ML-r2SCAN+U+rVV10 gives thallium bismuth cadmium chloride (TlBiCdCl6) (P312) a hole mass of 1.33 m_e.
ML-r²SCAN predicts that Nb5N4 (P-31m) has a formation energy of -1.20 eV/atom.
an ML model of a dielectric-dependent hybrid+SOC gives Sr0.5Pb0.5Hf0.75Sn0.25O3/AgSbO3 on AgTaO3(001) (remark: this method failed a lab check) an electron barrier from the first layer into the second of -3.30 eV.
ML-r2SCAN+rVV10 on a learned potential's paths gives migration of the Pd vacancy in La14MgHg4Pd7S26 (Pc) (ion charge: 2, path: the easiest) a migration barrier of 1.09 eV.
ML-r2SCAN+D3 gives amorphous S29Ge6Si5Te60 (remark: a learned potential made the glass) an estimated gap without tail states of 1.10 eV.
ML-GGA-PBEsol gives iridium beryllium germanide (IrBe4Ge) (Pca21) a bulk modulus of 163 GPa.
ML-r2SCAN+D3 predicts that melt-quenched amorphous Ga13Ge17S40Te30 (remark: a learned potential made the glass) has an estimated gap without tail states of 1.30 eV.
ML-r2SCAN+rVV10 gives Ag2SiS3(10-1)/ZnO(11-20) (remark: this method failed a lab check) a work of separation of 0.73 J/m².
ML-r2SCAN+U predicts that manganese niobium tin oxide (Mn3Nb2Sn4O18) (Pcca) has an estimated band gap of 0.83 eV.
ML-HSE gives AlAsO4 (P21) an electronic permittivity of 2.26.
ML-r²SCAN predicts that the (211) surface of Cr4GeB13C2 (P4/mcc) has a surface energy of 2.32 J/m2.
ML-r²SCAN gives intermetallic Ti6InBi (Amm2) a plasma frequency of 1.60 eV.